Estimates, from a fitted model

For each compound: ML-estimated formation enthalpy [eV per atom]; ML-estimated Debye temperature [K]
LaOsO4 is -2.3, 385
In0.95Bi0.05 is -0.03, 117
RbF2 is -2.0, 184
In4C3 is 0.56, 312
RbZr2P3O12 is -3.1, 472
Ca5Mn3Al3F25 is -3.8, 451
BaIrS3 is -1.2, 235
Sn20Ge3O26 is -1.5, 261